Rough figures, taken from calculations and perturbed at random

Calculations on F on O's site next to a vacancy of O in rhombohedral LaAlO3 (R-3c) with approximate hybrid DFT (HSE06) yield a binding energy of the complex (> 0 is attractive) for F_O⁺¹ + V_O⁺² ⇌ (F_O–V_O)⁺³ of -0.3 eV.